amorphous Al80In12Ga8 by ML-r2SCAN meta-GGA (remark: a learned potential made the glass) => low-frequency dielectric constant 16
amorphous Zr67Te24Ga9 oxide by ML-r2SCAN meta-GGA (remark: a learned potential made the glass) => low-frequency dielectric constant 20
a-Si₀.₇₃Al₀.₁₂Zr₀.₁₁Mg₀.₀₄OxNy (N/(N+O) = 0.35) by ML-r2SCAN meta-GGA (remark: a learned potential made the glass) => low-frequency dielectric constant 8
amorphous Pt70Ti20Sc10 oxynitride with 50% N by ML-r2SCAN meta-GGA (remark: a learned potential made the glass) => low-frequency dielectric constant 23
amorphous B2O3-MgO (molar ratio 47.1:52.9) by ML-r2SCAN meta-GGA (remark: a learned potential made the glass) => low-frequency dielectric constant 6.0
amorphous Si53Ag25B22 oxide by ML-r2SCAN meta-GGA (remark: a learned potential made the glass) => low-frequency dielectric constant 5.8
amorphous GeO2-SnO2-Ga2O3-Al2O3 (molar ratio 46:29.8:13:11.2) by ML-r2SCAN meta-GGA (remark: a learned potential made the glass) => low-frequency dielectric constant 10
amorphous Mg60Zn34B6 oxide by ML-r2SCAN meta-GGA (remark: a learned potential made the glass) => low-frequency dielectric constant 10
amorphous Y69La20Ca11 oxide by ML-r2SCAN meta-GGA (remark: a learned potential made the glass) => low-frequency dielectric constant 19
amorphous Ti0.45B0.4Ge0.15O1.52N0.19 by ML-r2SCAN meta-GGA (remark: a learned potential made the glass) => low-frequency dielectric constant 12
amorphous Hf54Ti36In10 oxide by ML-r2SCAN meta-GGA (remark: a learned potential made the glass) => low-frequency dielectric constant 22
amorphous ZnO-La2O3 (molar ratio 94.7:5.3) by ML-r2SCAN meta-GGA (remark: a learned potential made the glass) => low-frequency dielectric constant 14
amorphous S55Sb25Ge20 by ML-r2SCAN meta-GGA (remark: a learned potential made the glass) => low-frequency dielectric constant 15
amorphous Sn60Te33Se7 by ML-r2SCAN meta-GGA (remark: a learned potential made the glass) => low-frequency dielectric constant 39
amorphous Ga2O3-Na2O (molar ratio 53:47) by ML-r2SCAN meta-GGA (remark: a learned potential made the glass) => low-frequency dielectric constant 9
amorphous La80Mo20 at 2.174 g/cm³ by ML-r2SCAN meta-GGA (remark: a learned potential made the glass) => low-frequency dielectric constant 17
amorphous Ti27Sb16Sn42Se15 by ML-r2SCAN meta-GGA (remark: a learned potential made the glass) => low-frequency dielectric constant 26
amorphous SiO2-SrO-B2O3 (molar ratio 80.2:15.6:4.2) by ML-r2SCAN meta-GGA (remark: a learned potential made the glass) => low-frequency dielectric constant 5.4
amorphous Mo63Si23Ga14 oxide by ML-r2SCAN meta-GGA (remark: a learned potential made the glass) => low-frequency dielectric constant 9
amorphous HfO2-Y2O3-TiO2 (molar ratio 65:27.4:7.6) by ML-r2SCAN meta-GGA (remark: a learned potential made the glass) => low-frequency dielectric constant 20
amorphous Si56Ti36H8 (2.130 g/cc) by ML-r2SCAN meta-GGA (remark: a learned potential made the glass) => low-frequency dielectric constant 17
amorphous Na2O-B2O3-Al2O3 (molar ratio 51:38:11) by ML-r2SCAN meta-GGA (remark: a learned potential made the glass) => low-frequency dielectric constant 6.2
amorphous WO3-GeO2-SnO2 (molar ratio 69:23:8) by ML-r2SCAN meta-GGA (remark: a learned potential made the glass) => low-frequency dielectric constant 9
amorphous W0.68Sc0.32O1.83N0.46 by ML-r2SCAN meta-GGA (remark: a learned potential made the glass) => low-frequency dielectric constant 15